None of the values below was calculated or measured; each is a machine-learned estimate of what the named method would yield. Some random noise has been added.

Result for the Sc interstitial placed at the Zn (hcp)-on-Ge(001) interface (remark: an idealized interface), ML-r2SCAN level, energy of segregation (dopant at the optimal interface site minus dopant in the semiconductor): about -2.52 eV.
Within ML-r2SCAN, the segregation energy for one Si atom in place of a host Ge atom at an interface site in the ZrSi2 (C49)/Ge(110) stack (remark: an idealized interface) comes to about 0.3 eV.
Within the ML-HSE06 approximation, the association energy (energy released on pairing, with all species neutral) for an interstitial vanadium atom immediately neighbouring substitutional Ta on the Zn site in ZnTe (F-43m) takes the value 2.14 eV.
For RuAl(110) deposited over S at a dose of 3.0e14 cm^-2 on YOF(0001) (rhombohedral oxyfluoride structure) (remark: this method failed a lab check: a work of adhesion's change between two substrates), the interfacial work of separation (both surfaces relaxed, impurity retained by the one that binds it more strongly) expected from ML-r2SCAN+rVV10 is 0.4 J/m².
The entry for a single Ru interstitial with the Ga_B substitutional defect as its nearest neighbour in bulk hexagonal BN records the ML-HSE06 pair stabilization energy (energy saved by combining two neutral defects into a neutral complex) as 1.32 eV.
For reference, the ML-r2SCAN work of separation (relaxed, with the impurity staying on whichever surface gives the lower energy) for the TiAl(101)-on-La2SiO5(-101) (X1 oxyorthosilicate structure) interface carrying N at 3.5 atoms per nm² (remark: not checked against measurements) is 1.0 J/m².
